orthorhombic LaRu2P (lanthanum ruthenium phosphide) in Cmcm; ML-r2SCAN; elastic shear modulus: 61 GPa
orthorhombic In3Te (indium telluride) in Imm2; ML-r²SCAN+rVV10; E_f: -0.1 eV atom⁻¹